Estimated by a model fitted to DFT

Task: estimate the ML-predicted r2SCAN+rVV10 result for a Ti (0001)/A15 W (100) stack.
Answer: work of separation 5.47 J/m²

Task: estimate the ML-predicted r2SCAN+rVV10 result for a body-centered cubic W (110)/RhTe (10-10) stack.
Answer: work of separation 3.41 J/m²

Task: estimate the ML-predicted r2SCAN+rVV10 result for an Ag3AsSe3 (11-20)/GaO2H (100) stack.
Answer: work of separation 0.33 J/m²

Q: What does ML-predicted r2SCAN+rVV10 give for a Zr3Si (100)/Bi2OS2 (001) stack (remark: this method failed a lab check: work of separation)?
A: The work of separation is 2.95 J/m².

Q: What does ML-predicted r2SCAN+rVV10 give for R32 Ni3S2(10-11) on P63/mmc Ti(0001)?
A: The work of separation is 3.76 J/m².

Q: What does ML-predicted r2SCAN+rVV10 give for a Ta2Te3 (20-1)/HfMo2 (111) stack?
A: The work of separation is 1.8 J/m².

Task: estimate the ML-predicted r2SCAN+rVV10 result for a Mo3Al2C (110)/TaSi2 (10-10) stack.
Answer: work of separation 4.02 J/m²

Task: estimate the ML-predicted r2SCAN+rVV10 result for an Ir (110)/Ni (111) stack.
Answer: work of separation 4.67 J/m²